Learned estimates of DFT results for real and hypothetical materials

crystal; theory; remark; Φ_Bn [eV]
orthorhombic Ru₄Si₃(010) deposited on monoclinic InGa₃N₄(010) [wurtzite (11-20)]; ML-r2SCAN+rVV10 with HSE06 band edges; this method failed a lab check; 0.27
trigonal Ta₂N(101̄0) deposited on orthorhombic AgCuS(001); ML-r2SCAN+rVV10 with HSE06 band edges; this method failed a lab check; 0.57
cubic TiRe(110) deposited on cubic BAs(111)A, lattice match 2; ML-r2SCAN+rVV10 with HSE06 band edges; this method failed a lab check; 1.06
hexagonal Mg(0001) deposited on orthorhombic LaYO₃(100), lattice match 2; ML-r2SCAN+rVV10 with HSE06 band edges; this method failed a lab check; 1.91
orthorhombic CaAg(111) deposited on orthorhombic SrZnO₂(100); ML-r2SCAN+rVV10 with HSE06 band edges; this method failed a lab check; 0.81
cubic ZrRh₃(110) deposited on cubic NaF(100); ML-r2SCAN+rVV10 with HSE06 band edges; this method failed a lab check; 2.43
cubic TmTl(100) deposited on orthorhombic PbO(100); ML-r2SCAN+rVV10 with HSE06 band edges; "this method failed a lab check; 4f levels left out"; 0.26
tetragonal InBi(001) deposited on tetragonal CuGaTe₂(110); ML-r2SCAN+rVV10 with HSE06 band edges; this method failed a lab check; 0.90
cubic Al(111) deposited on monoclinic Cu₂SnS₃(010); ML-r2SCAN+rVV10 with HSE06 band edges; this method failed a lab check; -0.06
R-3m PtCoO2(01-12) on Pca21 ZrO2(100); ML-r2SCAN+rVV10 with HSE06 band edges; this method failed a lab check; 2.14
P63/mmc Co(0001) on P63mc CdS(11-20); ML-r2SCAN+rVV10 with HSE06 band edges; this method failed a lab check; -0.04
cubic Cu(100) deposited on orthorhombic BiInO₃(010), lattice match 3; ML-r2SCAN+rVV10 with HSE06 band edges; this method failed a lab check; 1.64
cubic Bi₂Ru₂O₇(111) deposited on tetragonal TlInSe₂(100); ML-r2SCAN+rVV10 with HSE06 band edges; this method failed a lab check; -0.07
hexagonal Zn(0001) deposited on tetragonal AgGaSe₂(101); ML-r2SCAN+rVV10 with HSE06 band edges; this method failed a lab check; 0.34
orthorhombic LaRh(010) deposited on cubic BaZrO₃(100); ML-r2SCAN+rVV10 with HSE06 band edges; this method failed a lab check; 0.63
cubic LaMg(100) deposited on rhombohedral CaCO₃(101̄4); ML-r2SCAN+rVV10 with HSE06 band edges; this method failed a lab check; 1.53
P63/mmc Nb4AlC3(0001) on R-3 MgPdF6(0001); ML-r2SCAN+rVV10 with HSE06 band edges; this method failed a lab check; 0.83
tetragonal TaRu(101) deposited on TiO₂(100) (P4₂/mnm); ML-r2SCAN+rVV10 with HSE06 band edges; this method failed a lab check; 0.48
cubic HfIr₃(110) deposited on trigonal CaMg₂N₂(0001); ML-r2SCAN+rVV10 with HSE06 band edges; this method failed a lab check; 1.98
trigonal PtTe₂(0001) deposited on cubic CaF₂(111); ML-r2SCAN+rVV10 with HSE06 band edges; this method failed a lab check; 4.32
P-3m1 PdTe2(0001) on Fm-3m SrS(100); ML-r2SCAN+rVV10 with HSE06 band edges; this method failed a lab check; 2.42
hexagonal WC(101̄0) deposited on orthorhombic Ag₂BaSnSe₄(100); ML-r2SCAN+rVV10 with HSE06 band edges; this method failed a lab check; 0.90
cubic Ir(100) deposited on cubic CaO(100); ML-r2SCAN+rVV10 with HSE06 band edges; this method failed a lab check; 2.74
orthorhombic Ru₅Si₃(110) deposited on orthorhombic AlGaN₂(110) [wurtzite (10-10)], lattice match 3; ML-r2SCAN+rVV10 with HSE06 band edges; this method failed a lab check; 1.99